ML estimates for real and hypothetical materials (not first-principles results).

[an ML model of a dielectric-dependent hybrid + SOC] β-(AlxGa1−x)2O3 (x = 0.625)/β-AlxIn1−xGaO3 (x = 0.75) interface, pseudomorphic on β-Al0.25In0.25Ga1.5O3(001) (remark: this method failed a lab check): conduction band step from β-Al1.25Ga0.75O3 to β-Al0.75In0.25GaO3 = -0.62 eV
[ML-r2SCAN] CoPt3Si2 (space group No. 31), (120) face: work function Φ = 5.02 eV
[ML-r2SCAN] Nb2Cr5Si5 (space group No. 127), (301) face: H adsorption energy (r2SCAN) = -0.84 eV
[ML-r2SCAN+rVV10] graphite contact to monolayer GaSe: unrelaxed W_sep = 0.28 J/m^2
[ML-r2SCAN+rVV10 with HSE06 band edges] cubic PbSe(100) grown on cubic Rb2TeCl6(111): valence band step from Rb2TeCl6 to PbSe = 2.44 eV
[ML-r2SCAN] AgV(SO4)2 (space group No. 148): estimated band gap Eg = 0.91 eV
[ML-r2SCAN+rVV10] Immm Ti3B4(001) on Imma MgB7(011) (remark: this method failed a lab check): work of separation = 3.48 J/m^2
[ML-r2SCAN+rVV10 with HSE06 band edges] Mo(110)/B2O3(01−11) interface: n-SBH = 3.25 eV
[ML-r2SCAN] HfPdSe (space group No. 189), (10-11) face: work function Φ = 4.09 eV
[ML-r2SCAN] Sb2Pd9Pt8 (space group P-3m1): average linear thermal expansion coefficient at room temperature = 11.5 ppm/K
[ML-r2SCAN] Li3SbO4 (space group P2/c), (010) surface: γ_surf = 0.85 J/m^2
[ML-r2SCAN] La2SF4 (space group No. 36) (remark: without LO-TO splitting): highest-frequency Γ mode without LO–TO splitting = 432 cm-1
[ML-r2SCAN] Zn4SiSn3Rh8S24 (space group Cm): isotopically pure average lattice thermal conductivity at room temperature (r2SCAN, BTE) = 10.3 W/(m·K)
[ML-r2SCAN] AgSnSe2 (space group R-3m), (12-35) surface: H adsorption energy (r2SCAN) = 0.19 eV
[ML-r2SCAN] RaPd3Rh4O12 (space group No. 204): estimated band gap Eg = 0.00 eV
[ML-r2SCAN+rVV10] LiGeSe2 (space group Pnma): estimated band gap Eg = 1.30 eV